According to ML-r2SCAN+rVV10 with HSE06 band edges, Mo(110) on HfSiO4(101) (zircon structure) has an electron Schottky barrier of 2.97 eV.

According to ML-r2SCAN+rVV10 with HSE06 band edges, ZnTiO3 (10−14) with a Tl (0001) overlayer has an electron Schottky barrier of 0.88 eV.

At the ML-r2SCAN+rVV10 with HSE06 band edges level, SrO-terminated SrTiO3 (001) with a Ru (0001) overlayer shows an electron Schottky barrier of 1.31 eV.

At the ML-r2SCAN+rVV10 with HSE06 band edges level, La2O3 (0001) with a Rh (001) overlayer shows an electron Schottky barrier of 2.49 eV.

According to ML-r2SCAN+rVV10 with HSE06 band edges, HfSiO4 (100) with a Cd (0001) overlayer has an electron Schottky barrier of 2.04 eV.

At the ML-r2SCAN+rVV10 with HSE06 band edges level, BaO (001) with a Zn (0001) overlayer shows an electron Schottky barrier of 1.25 eV.

According to ML-r2SCAN+rVV10 with HSE06 band edges, CoAl(110) on NaCl(110) (rock salt structure) has an electron Schottky barrier of 2.58 eV.

According to ML-r2SCAN+rVV10 with HSE06 band edges, KMgF3 (110) with a Cd (0001) overlayer has an electron Schottky barrier of 3.06 eV.

At the ML-r2SCAN+rVV10 with HSE06 band edges level, Ti(0001) on CaF2(111) (fluorite structure) shows an electron Schottky barrier of 2.44 eV.

At the ML-r2SCAN+rVV10 with HSE06 band edges level, YOF (0001) with a Mo (110) overlayer shows an electron Schottky barrier of 2.55 eV.

At the ML-r2SCAN+rVV10 with HSE06 band edges level, Ti-terminated PbTiO3 (100) with an Al (111) overlayer shows an electron Schottky barrier of 0.43 eV.

At the ML-r2SCAN+rVV10 with HSE06 band edges level, Pb(111) on LaOCl(001) (matlockite structure) shows an electron Schottky barrier of 1.47 eV.

According to ML-r2SCAN+rVV10 with HSE06 band edges, Sc2O3 (110) with an Ag (111) overlayer has an electron Schottky barrier of 2.60 eV.

According to ML-r2SCAN+rVV10 with HSE06 band edges, BaO (001) with a Fe (110) overlayer has an electron Schottky barrier of 0.68 eV.

According to ML-r2SCAN+rVV10 with HSE06 band edges, YF3 (010) with a Sn (100) overlayer has an electron Schottky barrier of 3.74 eV.

According to ML-r2SCAN+rVV10 with HSE06 band edges, Al3Sc(111) on SrMoO4(112) (scheelite structure) has an electron Schottky barrier of 0.67 eV.